Machine-learning estimates, not calculations

## P6/mmm SrPd5(10-10) on P3121 BeF2(10-10)
ML-r2SCAN+rVV10 results
remark: this method failed a lab check: work of separation
W_sep: 0.82 J m⁻²

## P213 RhSi(100) on P-3m1 Nd2O3(0001)
ML-r2SCAN+rVV10 results
remark: this method failed a lab check: work of separation
W_sep: 1.26 J m⁻²

## cubic TiTc(111) on top of cubic YB12(111)
ML-r2SCAN+rVV10 results
W_sep: 5.26 J m⁻²

## tetragonal PbTiO3(210) on top of tetragonal InGaP2(100) [zincblende (110)]
ML-r2SCAN+rVV10 results
W_sep: 0.98 J m⁻²

## interface between Cr(110) and YPO4(100) (zircon type)
ML-r2SCAN+rVV10 results
remark: this method failed a lab check: a work of adhesion's change between two substrates
W_sep: 1.18 J m⁻²

## tetragonal TaNi2(001) on top of monoclinic As2Te3(001)
ML-r2SCAN+rVV10 results
remark: this method failed a lab check: work of separation
W_sep: 2.51 J m⁻²

## orthorhombic Cu2SnTe3(121) on top of monoclinic MoO2(010)
ML-r2SCAN+rVV10 results
W_sep: 0.6 J m⁻²

## hexagonal MoN(10-10) on top of tetragonal BaTiO3(100)
ML-r2SCAN+rVV10 results
remark: this method failed a lab check: work of separation
W_sep: 2.32 J m⁻²

## trigonal MgCl2(0001) on top of cubic YPtSb(110)
ML-r2SCAN+rVV10 results
W_sep: 0.32 J m⁻²

## R-3m Bi2Te2S(0001) on F-43m CuCl(111)A
ML-r2SCAN+rVV10 results
W_sep: 0.25 J m⁻²

## cubic NbN(100) on top of trigonal SrMg2Sb2(0001)
ML-r2SCAN+rVV10 results
remark: this method failed a lab check: work of separation
W_sep: 1 J m⁻²

## tetragonal Nb5Se4(100) on top of cubic VTc(110)
ML-r2SCAN+rVV10 results
W_sep: 1.94 J m⁻²